Calculated results with some random noise added

- baddeleyite-type hafnium(IV) oxide, Ti–N complex ($\mathrm{Ti_{Hf}}$–$\mathrm{N_{i}}$): approximate hybrid DFT (HSE06) (remark: Ti_Hf–N_i(+5) may not be converged; Ti_Hf–N_i can rearrange into a lower defect) (5+/3+) defect level above the top of the valence band 0.37 eV
- α-gallium mononitride, Be–Li complex (BeGa–LiGa): approximate hybrid DFT (HSE06) (remark: the host may rearrange around Be_Ga–Li_Ga(+1); the host may rearrange around Be_Ga–Li_Ga(0)) (+/0) defect level above the top of the valence band 0.09 eV
- wurtzite aluminium nitride in P6$_{3}$mc, Al-site B (BAl): approximate hybrid DFT (HSE06) (+/0) defect level above the top of the valence band 0.44 eV
- elemental silicon-I, B–Zn complex (BSi–ZnSi): approximate hybrid DFT (HSE06) (remark: at or just beyond a band edge in HSE06) (+/0) defect level above the top of the valence band 0.53 eV
- 4H-SiC in P63mc, vanadium (V, which isn't a vacancy) on Si's site next to interstitial H: approximate hybrid DFT (HSE06) acceptor ionization energy (0/−) 2.59 eV